compound  symmetry  theory  static dielectric constant κ
Cu2O24P6Ti3W  #1  ML-r2SCAN+U and HSE06  11.3
Tb4Ti2BeZnO12  P21/c  ML-r2SCANh  26.2
Sr3Si2B6O16  I4/m  ML-r²SCAN  8.0
GdLaO4Tl2  #129  ML-r2SCANh  26.0
Ga2O4Pt  #40  ML-r²SCAN  8.5
BaMoNiO6Sr  #216  ML-r2SCAN+U, with HSE06's ε∞  26.0
KMgO4P  #82  ML-r²SCAN  5.34
CaI2La2O11Ti4  #2  ML-r²SCAN  33.6
HfO34Ti15Zr  #2  ML-r²SCAN  82
NiSnO3  R-3  ML-r2SCAN and HSE06  10.3
Bi3Cu8Nd2O24Y3  #14  ML-r2SCAN+U and HSE06  19.3
Ni4O7  P-1  ML-r2SCAN, with HSE06's ε∞  12.5
CsInSe2  #140  ML-r2SCAN and r2SCAN+rVV10  8.4
Fe4OF6  C2/c  ML-r2SCAN+U and HSE06  7.9
BrH  #9  ML-r2SCAN and r2SCAN+rVV10  5.27
O3RaSr2  #164  ML-r²SCAN  25.8
BTe2  P21/c  ML-r2SCAN and r2SCAN+rVV10  8.7
pyrochlore La2O7Sn2  -  ML-r2SCANh  16.2
Ni3ZnO4  R-3m  ML-r²SCAN  14.1
Li2MoO4  #2  ML-r2SCAN+U  6.12
SnBSe3  P1  ML-r2SCAN+rVV10  19.6
CaScGa2BSeO10  Pm  ML-HSE06  13.1
AuRu2O3F6  P-1  ML-r2SCAN and HSE06  11.4
MoNi3O6  #148  ML-r²SCAN  25.6
Mg5S4Te  #51  ML-r2SCAN and r2SCAN+rVV10  14.3
Nd3O3Sb  #12  ML-r²SCAN  25.1
Hg2Mn3O8  C2/m  ML-r2SCAN+U and HSE06  14.7
ZnIn2Te4  I-4  ML-r2SCAN+rVV10  11.6
HfO8SiZr2  #121  ML-r²SCAN  21.6
CaSe2Sr  #166  ML-r²SCAN  10.7
BaLu6O24Si7  #11  ML-r²SCAN  9.2
As6Ga2MnO24Sb2  #148  ML-r2SCAN+U and HSE06  8.4